# Output of a DFT surrogate for possibly hypothetical materials (not first-principles results)

ML-r2SCAN+rVV10 predicts that FrCsAl2Zn2As4 (Pmma) has a gap to the next-higher conduction band of 0.3 eV.
ML-r²SCAN predicts that a SrSeO4(001) slab (Pnma) has an energy of occupied surface states above the valence band maximum of 0.28 eV.
ML-r²SCAN predicts that SrMg2Ge2 (R3m) has a reflection dip wavelength λ_dip of 577 nm.
ML-r²SCAN predicts that Sr2Ca (Pnnm) has an interband ε2 at 5 eV of 1.6.
ML-r²SCAN gives Ca3Pt2Sn4 (C2/m) a volume-normalized absorption cross section of a small nanosphere in water (700–1350 nm) of 6.1 μm²/μm³.
ML-r²SCAN predicts that La4CuIn (P4/mmm) has a −Re(ε)/Im(ε) at a wavelength of 633 nm of 0.3.
ML-r²SCAN gives CoPd2Al3 (P4/mmm) a cohesive energy of 4.7 eV per atom.
ML-HSEsol gives Mg6Pd5HfCl36 (P321) a V/N of 25 Å3/atom.
ML-r2SCAN + spin-orbit coupling gives SrLaAgSe3 (Cmcm) a magnitude of the conduction-band spin splitting of 0 meV.
ML-r²SCAN predicts that Sc3PdAl2 (P4/mmm) has an interband ε2 at 5 eV of 9.
ML-r²SCAN gives PrSnF7 (P2_1/c) a single-crystal elastic constant C11 of 76 GPa.
ML-r²SCAN gives Pu2Cu2In (P4/mbm) a mean sound speed of 1.9 km s⁻¹.
ML-r²SCAN predicts that ZnIrSeO6 (P-31c) has a P-wave velocity VP of 5.6 km s⁻¹.
ML-r2SCAN+U predicts that the (01-12) surface of FeAl2F9 (P-3m1) has an energy of occupied surface states above the valence band maximum of 1.7 eV.
ML-r²SCAN predicts that a Cu2ZrO5(310) slab (Cc) (from the bulk band edges) has an E_vac − E_CBM of 6.1 eV.
ML-r²SCAN predicts that Ti10NiSe8S8 (C2) has a formation energy per atom including spin-orbit coupling of -1.4 eV per atom.
ML-r2SCAN+rVV10 gives Ho3SiAs2 (C2) an absorptive part ε2 of the complex permittivity for 633 nm light of 10.
ML-r2SCAN + spin-orbit coupling predicts that CaLaAgSe2S (Pnma) has a conduction-band spin-splitting coefficient α of 0.000 eV Å.
ML-r2SCAN+rVV10 predicts that ZnSiAs2 (110) on top of Cu2ZnSnSe4 (100) has a shortest interatomic distance across the interface of 2.3 angstrom.
ML-r2SCAN+rVV10 with HSE06 band edges predicts that the NaHF2 (01-12)/BaS3 (001) heterojunction has a band offset CBM(NaHF2) − CBM(BaS3) of 3.3 eV.
ML-r²SCAN predicts that Ti3AlP (Pm-3m) has a density ρ of 4.1 g/cm3.
ML-r²SCAN predicts that ZrSi2C3 (P-3m1) has a R(550 nm) of 34 %.
ML-r2SCAN + spin-orbit coupling gives BaMgPdH4 (P213) a r²SCAN bandgap including SOC of 2.1 eV.
ML-r2SCAN+rVV10 and r2SCAN gives Na3Bi2Cl9 (P-3m1) a highest infrared intensity among the vibrational modes of 1212 km/mol.